# Machine-learning estimates for known or invented materials (not first-principles results)

ML-r2SCAN run on Cr1 Fe4 Pd1 (F-43m, cubic) finished: intraband plasma frequency = 4.02 eV
ML-r2SCAN run on Y3Br3CuZn2 (P-62m) finished: intraband plasma frequency = 2.75 eV
ML-r2SCAN run on N38 Nb9 Sc27 (Pmm2, orthorhombic) finished: intraband plasma frequency = 2.67 eV
ML-r2SCAN run on La3Ga4Sn2 (C2/m) finished: intraband plasma frequency = 3.13 eV
ML-r2SCAN run on Au3 La13 Ni3 Pt1 Rh2 (Cm, monoclinic) finished: intraband plasma frequency = 1.99 eV
ML-r2SCAN run on Y7Au3 (P63mc) finished: intraband plasma frequency = 1.47 eV
ML-r2SCAN run on Ca3 Ga3 Pt2 Rh4 Sc1 Zn1 (P-4m2, tetragonal) finished: intraband plasma frequency = 3.44 eV
ML-r2SCAN run on Au8 Pd2 Sr1 Zr1 (C2/m, monoclinic) finished: intraband plasma frequency = 3.85 eV
ML-r2SCAN run on Ca3 Rh1 (P4/mmm, tetragonal) finished: intraband plasma frequency = 3.53 eV
ML-r2SCAN run on Mn4 P12 Pr1 (Im-3, cubic) finished: intraband plasma frequency = 1.55 eV
ML-r2SCAN run on As4 La1 Rh6 (P-6m2, hexagonal) finished: intraband plasma frequency = 2.75 eV
ML-r2SCAN run on Mo2 Nb1 Ta1 (P4/mmm, tetragonal) finished: intraband plasma frequency = 7.97 eV
ML-r2SCAN run on Ca2 Ge3 Pt4 Sn1 (P-4m2, tetragonal) finished: intraband plasma frequency = 4.77 eV
ML-r2SCAN run on Ba1 Ni2 P2 Y1 (P-3m1, trigonal) finished: intraband plasma frequency = 3.64 eV
ML-r2SCAN run on Bi2 Ca1 O6 Rh1 (I4/mmm, tetragonal) finished: intraband plasma frequency = 1.74 eV
ML-r2SCAN run on Ba6 Pt2 Zn1 (C2/m, monoclinic) finished: intraband plasma frequency = 2.04 eV
ML-r2SCAN run on Al8 Au12 O1 Sr3 (Pnma, orthorhombic) finished: intraband plasma frequency = 3.28 eV
ML-r2SCAN run on FeCo3Pt4 (Pmma) finished: intraband plasma frequency = 5.25 eV
ML-r2SCAN run on Sc3NiRu2Ga3 (P-62m) finished: intraband plasma frequency = 3.64 eV
ML-r2SCAN run on Ag1 Cu2 Pd3 (R-3m, rhombohedral) finished: intraband plasma frequency = 5.67 eV
ML-r2SCAN run on Cr1 Fe14 Mo1 (P21/m, monoclinic) finished: intraband plasma frequency = 3.42 eV
ML-r2SCAN run on Ga3 Mn1 Ta12 (Pmmm, orthorhombic) finished: intraband plasma frequency = 2.93 eV
ML-r2SCAN run on Al2 La1 Zn10 (Fmmm, orthorhombic) finished: intraband plasma frequency = 5.13 eV
ML-r2SCAN run on Ca2Co3PdAs4 (P-4m2) finished: intraband plasma frequency = 3.18 eV